Estimates, from a fitted model

Columns: ML-estimated bandgap [electron volts]; ML-estimated indentation hardness [HV]
cadmium tin silver sulfide (CdSnAg2S4): 1.82 160
KNaLa2TeS3: 2.98 180
SiN3: 5.36 1300
Mn5AlCuRhO10: 1.78 900
AgInTe4As: 0.67 140
PbCSNO: 2.97 160
Cu2Zn0.56Cd0.44SnS4: 1.40 290
zirconium hafnium cobalt antimonide (Zr0.9Hf0.1CoSb): 0.89 790